Estimated by a model fitted to DFT

Within surrogate r2SCAN+rVV10, FePt (001) [P4/mmm] on top of Pt₂Si (101) [I4/mmm] is found to have a W_sep of 3.48 J m-2.
PbCl₂ (100) [Pnma] on top of ZnS (110) [F-43m] was studied in surrogate r2SCAN+rVV10, where its W_sep equals 0.4 J m-2.
Ru (10-10) [P6₃/mmc] on top of CuAu₃ (100) [Pm-3m] was studied in surrogate r2SCAN+rVV10, where its W_sep equals 3.93 J m-2.
Within surrogate r2SCAN+rVV10, Fm-3m NbN(100) on F-43m BP(100) (remark: this method failed a lab check: work of separation) is found to have a W_sep of 3.13 J m-2.